Rough figures, taken from calculations and perturbed at random

rutile germanium dioxide (space group P42/mnm), Cu_i migration, charge state +1 / approximate DFT-r2SCAN / migration barrier height along [0 0 1]: 0.59 eV
zinc blende gallium phosphide (space group F-43m), Sn_i migration, charge state +2 / approximate DFT-r2SCAN / Em (3D): 1.51 eV
InP (space group F-43m), As migration by the vacancy mechanism, zinc-blende, on P's site, paired with a vacancy of P, charge -1 / approximate DFT-r2SCAN / Em (3D): 2.1 eV
θ-alumina (space group C2/m), O-vacancy-assisted migration of O-site Cl, charge state +3 / approximate DFT-r2SCAN / migration barrier height along [0 1 0]: 2.36 eV
zinc blende boron nitride (space group F-43m), B-vacancy-assisted migration of B-site Ca, charge state -4 / approximate DFT-r2SCAN / Em (3D): 4.48 eV
monoclinic zirconia (space group P21/c), Ag_i migration, charge state +1 / approximate DFT-r2SCAN / Em (3D): 2.16 eV
HfO2 (space group P21/c), Au migration by the interstitial mechanism, monoclinic, charge -1 / approximate DFT-r2SCAN (remark: The r2SCAN search in 96 sites also met a path whose top is at only about 1.6 eV) / energy barrier for migration within the (1 0 0) plane: 1.59 eV
fluorite-type calcium fluoride (space group Fm-3m), N_i migration, charge state -1, unpaired electrons: 2 / approximate DFT-r2SCAN / Em (3D): 0.46 eV
rutile titanium dioxide (space group P42/mnm), Cl_i migration, charge state -1 / approximate DFT-r2SCAN (remark: r2SCAN's barrier changed by +0.42 eV from the smaller supercell to the larger, so it may not be converged in the cell's size; In r2SCAN another form that isn't compact lies up to 0.5 eV below the one that the barrier counts from) / Em (3D): 1.43 eV
orthorhombic yttrium fluoride (space group Pnma), Zr_i migration, charge state +2, unpaired electrons: 2 / approximate DFT-r2SCAN (remark: If the spin changes on the way, to 0 unpaired electrons, the barrier in r2SCAN could be as low as 1.15 eV, or lower if opposite spins part; If the spin changes on the way, to 0 unpaired electrons, the barrier in HSE06 could be as low as 1.09 eV, or lower if opposite spins part) / migration barrier height along [0 1 0]: 1.79 eV
rhombohedral lithium tantalate (space group R3c), Ti_i migration, charge state +4 / approximate DFT-r2SCAN / Em (3D): 3.38 eV
bulk 2H-tungsten disulfide (space group P63/mmc), Fe_i migration, charge state +1, unpaired electrons: 3 / approximate DFT-r2SCAN / energy barrier for migration within the (0 0 1) plane: 0.39 eV
zinc blende gallium antimonide (space group F-43m), Ga-vacancy-assisted migration of Ga-site Si, charge state -2 / approximate DFT-r2SCAN / Em (3D): 2 eV
4H-silicon carbide (space group P63mc), Zn_i migration, charge state +2 / approximate DFT-r2SCAN / energy barrier for migration within the (0 0 1) plane: 0.87 eV
zircon-type ZrSiO4 (space group I41/amd), Zn_i migration, charge state +2 / approximate DFT-r2SCAN / migration barrier height along [0 0 1]: 0.24 eV
InGaAs2 (space group P-4m2), Hf migration by the interstitial mechanism, ordered zinc-blende, charge +2 / approximate DFT-r2SCAN / energy barrier for migration within the (0 0 1) plane: 1.12 eV